Estimates, from a fitted model

For each compound: ML-estimated work function [eV]; ML-estimated melting point [K]; ML-estimated heat of formation [eV/atom]; ML-estimated bulk modulus [gigapascals]
CeAl0.248B5.952 2.66, 2749, -0.55, 175
Yb3Se2 2.55, 1904, -1.77, 53
K6Se5S 3.44, 826, -1.11, 17.4
PrB5.828O0.372 3.20, 2838, -0.63, 182
CsHfAgSe3 (space group Cmcm) 3.51, 1329, -1.23, 31.5
Zr3Si2C 3.96, 2455, -0.96, 155
BiPd5Pb 4.53, 1250, -0.31, 131
SnFe5 (space group P-3m1) 4.47, 1434, 0.00, 129
Er0.94Sc0.06 3.24, 1629, -0.09, 45.1
Cu0.7Ir0.3Ba 2.39, 878, -0.16, 19.0
Pd0.9Pt0.1CoO2 5.14, 1787, -1.05, 232
SbReCl 4.68, 1304, -0.36, 82
W0.9Mo0.1C 4.94, 3249, -0.22, 392
Ni0.15Au0.85 5.18, 1163, 0.03, 172
Mn2GeTe4 4.98, 997, -0.36, 28.3
SnTe2Se13 5.32, 610, -0.06, 19.7
BiTeAsO2 (space group R-3m) 4.83, 932, -0.89, 74
SrAs2S4 4.91, 878, -0.81, 26.1
CuHf 4.17, 1423, -0.19, 123
SnCaH5I3N2 4.61, 655, -0.67, 13.8
SiSnBCl3O6 5.73, 676, -1.79, 19.8
InN2 3.96, 1285, 0.32, 165
In4SnTe4 (space group C2/m) 4.65, 819, -0.36, 28.2
Ce0.85Ca0.15B6.2 (space group Pm-3m) 2.57, 2774, -0.52, 173